Values estimated by a neural network for materials that may not exist (not first-principles results).

When Lu4N2S3 (space group C2/m) is calculated with ML-DFT-r2SCAN, the infrared intensity IIR of the strongest IR-active phonon is 2803 km/mol.

We ran ML-r²SCAN+U and HSE06 on SrInSn(PO4)3 (space group R-3) and found that its infrared intensity IIR of the strongest IR-active phonon is 4268 km/mol.

We ran ML-r²SCAN+rVV10 and r²SCAN on S2 Se3 Sr6 Te1 (space group C2/m) and found that its infrared intensity IIR of the strongest IR-active phonon is 585 km/mol.

We ran ML-r²SCAN+rVV10 and r²SCAN on Er1 K1 S2 (space group R-3m) and found that its infrared intensity IIR of the strongest IR-active phonon is 1078 km/mol.

When SrYFeSnO6 (space group Pc) is calculated with ML-r²SCAN+U and HSE06, the infrared intensity IIR of the strongest IR-active phonon is 999 km/mol.

When Ag2MgGeS4 (space group I-4) is calculated with ML-DFT-r2SCAN, the infrared intensity IIR of the strongest IR-active phonon is 711 km/mol.

We ran ML-PBEsol+U on La2 Mn2 O7 (space group Fd-3m) and found that its infrared intensity IIR of the strongest IR-active phonon is 7247 km/mol.

We ran ML-DFT-r2SCAN on Rb4Ba2Cr4B2O19 (space group C2/m) and found that its infrared intensity IIR of the strongest IR-active phonon is 3233 km/mol.

When O3 Zr1 (space group C2/m) is calculated with ML-r²SCAN+rVV10 and HSE06, the infrared intensity IIR of the strongest IR-active phonon is 1082 km/mol.

We ran ML-DFT-r2SCAN on B4 O12 Sc3 Tl1 (space group R32) and found that its infrared intensity IIR of the strongest IR-active phonon is 7824 km/mol.

We ran ML-r²SCAN+rVV10 and r²SCAN on Sn15ZrO17 (space group Pmm2) and found that its infrared intensity IIR of the strongest IR-active phonon is 5469 km/mol.

When Ba2 Cl1 N7 (space group P2_1/m) is calculated with ML-r²SCAN+rVV10 and r²SCAN, the infrared intensity IIR of the strongest IR-active phonon is 2451 km/mol.

We ran ML-DFT-r2SCAN on Ca1 O3 Zn2 (space group Immm) and found that its infrared intensity IIR of the strongest IR-active phonon is 1025 km/mol.

When Ge1 Hg2 S2 Te2 Zn1 (space group Fmm2) is calculated with ML-DFT-r2SCAN, the infrared intensity IIR of the strongest IR-active phonon is 535 km/mol.

When C1 Cu1 F2 O3 Sr1 (space group P-1) is calculated with ML-r²SCAN and HSE06, the infrared intensity IIR of the strongest IR-active phonon is 1499 km/mol.

When Tl2O2H2TeCl4 (space group Cmc21) is calculated with ML-DFT-r2SCAN, the infrared intensity IIR of the strongest IR-active phonon is 1090 km/mol.

When NiLa2W4O16 (space group P321) is calculated with ML-r²SCAN+U and HSE06, the infrared intensity IIR of the strongest IR-active phonon is 4793 km/mol.

We ran ML-DFT-r2SCAN on triclinic CaGe2O5 and found that its infrared intensity IIR of the strongest IR-active phonon is 837 km/mol.

We ran ML-DFT-r2SCAN on Y2Ti4O11 (space group C2/c) and found that its infrared intensity IIR of the strongest IR-active phonon is 2458 km/mol.

When Bi2 Hg7 Mg29 Se35 Te4 (space group R3m) is calculated with ML-DFT-r2SCAN, the infrared intensity IIR of the strongest IR-active phonon is 1386 km/mol.

We ran ML-r²SCAN and HSE06 on Cu2 O8 Sr1 V2 (space group I-42d) and found that its infrared intensity IIR of the strongest IR-active phonon is 3016 km/mol.

When H6 K1 O14 Sc3 Se2 (space group R-3m) is calculated with ML-r²SCAN+U and HSE06, the infrared intensity IIR of the strongest IR-active phonon is 4304 km/mol.

We ran ML-DFT-r2SCAN on Ba1 Ca1 Cd1 Se3 (space group P2_1) and found that its infrared intensity IIR of the strongest IR-active phonon is 225 km/mol.

We ran ML-DFT-r2SCAN on In1 O5 Sr1 Tl1 (space group C2/c) and found that its infrared intensity IIR of the strongest IR-active phonon is 840 km/mol.